Rough figures, taken from calculations and perturbed at random

approximate HSE06 hybrid DFT gives Sr on the Zr site neighboring Cl on the O site in monoclinic O₂Zr (No. 14) (remark: the host may rearrange around Cl_O(+3); the host may rearrange around Sr_Zr(0)) a binding energy of the complex for (Cl_O–Sr_Zr)⁴⁺ formed from Cl_O³⁺ + Sr_Zr⁰ + h⁺ (positive means attraction) of 1.16 eV.